Machine-learning estimates, not calculations

We ran surrogate r2SCAN+rVV10 on the tetragonal MoO2(101)/Bi(01-12) interface and found that its interfacial work of separation is 0.89 J/m^2.
When the ZrGe(001)/Tl2PtCl6(111) interface is calculated with surrogate r2SCAN+rVV10 (remark: this method failed a lab check: work of separation), the interfacial work of separation is 1.22 J/m^2.
We ran surrogate r2SCAN+rVV10 on the Ag3Sn(100)/tetragonal YSi2(001) interface and found that its interfacial work of separation is 1.59 J/m^2.
When the SnO2(110)/Ba2ZnN2(001) interface is calculated with surrogate r2SCAN+rVV10, the interfacial work of separation is 1.36 J/m^2.
When Cmcm YSi(010) on Fm-3m Pt(100) is calculated with surrogate r2SCAN+rVV10, the interfacial work of separation is 4.54 J/m^2.
We ran surrogate r2SCAN+rVV10 on the Hf(10-10)/LiTl(110) interface and found that its interfacial work of separation is 2.13 J/m^2.
We ran surrogate r2SCAN+rVV10 on the interface between Pd(111) and Si3N4(0001) (α-silicon nitride type) (remark: this method failed its lab check) and found that its interfacial work of separation is 1.99 J/m^2.
We ran surrogate r2SCAN+rVV10 on the SrRuO3(010)/Ba3SnO(100) interface and found that its interfacial work of separation is 3.37 J/m^2.
When the LiOH(001)/MgI2(0001) interface is calculated with surrogate r2SCAN+rVV10, the interfacial work of separation is 0.17 J/m^2.
When Cmcm Ta3N5(001) on P2/c ScTaO4(110) is calculated with surrogate r2SCAN+rVV10, the interfacial work of separation is 2.17 J/m^2.
We ran surrogate r2SCAN+rVV10 on the Ba3As2O8(01-12)/CuInSe2(110) interface and found that its interfacial work of separation is 0.83 J/m^2.
When Fd-3m SrPd2(110) on Fm-3m ErAs(100) is calculated with surrogate r2SCAN+rVV10, the interfacial work of separation is 1.86 J/m^2.
When Fm-3m ScB12(111) on Cmce Ga(001) is calculated with surrogate r2SCAN+rVV10, the interfacial work of separation is 2.44 J/m^2.
When the Fe(111)/Mg(0001) interface is calculated with surrogate r2SCAN+rVV10, the interfacial work of separation is 2.5 J/m^2.
We ran surrogate r2SCAN+rVV10 on the Mo2N(101)/LaNi2(110) interface and found that its interfacial work of separation is 3.52 J/m^2.
We ran surrogate r2SCAN+rVV10 on the ZrB12(111)/TbHg(111) interface and found that its interfacial work of separation is 3.97 J/m^2.
When the Cu15Si4(110)/AgSbF6(110) interface is calculated with surrogate r2SCAN+rVV10 (remark: this method failed a lab check: work of separation), the interfacial work of separation is 1.22 J/m^2.
We ran surrogate r2SCAN+rVV10 on the SiO2(001) (P41212)/ScTaO4(110) interface and found that its interfacial work of separation is 2.21 J/m^2.
We ran surrogate r2SCAN+rVV10 on I4/m Ba2CaWO6(101) on F-43m CdS(110) and found that its interfacial work of separation is 0.89 J/m^2.
We ran surrogate r2SCAN+rVV10 on I41/a BaMoO4(001) on I-42m Cu2CdSnS4(001) and found that its interfacial work of separation is 0.52 J/m^2.
We ran surrogate r2SCAN+rVV10 on I41/amd Sn(110) on Pm-3m ZrRh3(100) and found that its interfacial work of separation is 3.65 J/m^2.
When P213 RuSi(110) on Cmce P(010) is calculated with surrogate r2SCAN+rVV10, the interfacial work of separation is 1.3 J/m^2.
When the Mo(100)/Rb2S(111) interface is calculated with surrogate r2SCAN+rVV10 (remark: this method failed a lab check: work of separation), the interfacial work of separation is 0.66 J/m^2.
When the Ta2AlC(0001)/cubic TaN(100) interface is calculated with surrogate r2SCAN+rVV10, the interfacial work of separation is 4.09 J/m^2.